Estimates for ideal, clean interfaces

| formula | theory | remark | result |
|---|---|---|---|
| ZnPtF6(12-32) on a Na2Se(111) substrate | ML-predicted r2SCAN+rVV10 | - | separation work 0.9 J/m² |
| Ir(111) on an Ag2O(110) substrate | ML-predicted r2SCAN+rVV10 | this method failed a lab check: work of separation | separation work 2.4 J/m² |
| Pt(111) on an In2O3(100) substrate | ML-predicted r2SCAN+rVV10 | this method failed a lab check: work of separation | separation work 1.7 J/m² |
| Sc(0001)/Re-terminated ReB2(0001) interface | ML-predicted r2SCAN+rVV10 | this method has passed no lab check, and failed one on pairs that react | ideal work of separation (W_sep) 4.5 J/m² |
| BaWO4(101) on a BaO2(110) substrate | ML-predicted r2SCAN+rVV10 | - | separation work 0.6 J/m² |
| I4/mmm La2BiO2(103) on R-3m SmSI(0001) | ML-predicted r2SCAN+rVV10 | this method failed a lab check: work of separation | separation work 0.5 J/m² |
| YSe(100) on a Co2MnSn(100) substrate | ML-predicted r2SCAN+rVV10 | - | separation work 2.7 J/m² |
| Mo2N(001) on an YPt3(100) substrate | ML-predicted r2SCAN+rVV10 | - | separation work 4.1 J/m² |
| Li(110) on a NaF(100) substrate | ML-predicted r2SCAN+rVV10 | this method failed a lab check: work of separation | separation work 0.5 J/m² |
| Cu(110) on a Bi2TeO6(110) substrate | ML-predicted r2SCAN+rVV10 | this method failed a lab check: work of separation | separation work 1.9 J/m² |
| MoP(0001) on an InNbO4(010) substrate | ML-predicted r2SCAN+rVV10 | this method failed a lab check: work of separation | separation work 2.5 J/m² |
| P21/m MoTe2(001) on Pmmn CuTe(001) | ML-predicted r2SCAN+rVV10 | - | separation work 0.3 J/m² |
| Pt(100) on a Ba2CaWO6(110) substrate | ML-predicted r2SCAN+rVV10 | this method failed a lab check: work of separation | separation work 1.6 J/m² |
| Ba2PdF6(100) on a ZnAl2Te4(100) substrate | ML-predicted r2SCAN+rVV10 | - | separation work 0.3 J/m² |
| Mg(0001) on a Cu2CdSiTe4(103) substrate | ML-predicted r2SCAN+rVV10 | this method failed a lab check: work of separation | separation work 0.9 J/m² |
| Ti(0001)/TiAl-terminated Ti3AlC(001) interface | ML-predicted r2SCAN+rVV10 | this method has passed no lab check, and failed one on pairs that react | ideal work of separation (W_sep) 3.6 J/m² |
| Fm-3m K2Te(110) on P-3m1 MgO2H2(0001) | ML-predicted r2SCAN+rVV10 | - | separation work 0.3 J/m² |
| In(101)/Cu2O(111) interface | ML-predicted r2SCAN+rVV10 | this method failed a lab check: a work of adhesion's change between two substrates | ideal work of separation (W_sep) 1.3 J/m² |
| TaNi3(100) on a Fe(110) substrate | ML-predicted r2SCAN+rVV10 | - | separation work 5.1 J/m² |
| PdHg(111) on a TaN(11-20) (P-62m) substrate | ML-predicted r2SCAN+rVV10 | - | separation work 1.6 J/m² |
| ThTe(110) on a TiN(100) substrate | ML-predicted r2SCAN+rVV10 | - | separation work 1.3 J/m² |
| NiSb(10-10) on a SrTiO3(100) substrate | ML-predicted r2SCAN+rVV10 | this method failed a lab check: work of separation | separation work 0.6 J/m² |
| FeNi3(110) on a Pt(111) substrate | ML-predicted r2SCAN+rVV10 | - | separation work 4.9 J/m² |
| hexagonal NbN(10-12) on a ScPtSb(110) substrate | ML-predicted r2SCAN+rVV10 | this method failed a lab check: work of separation | separation work 2.7 J/m² |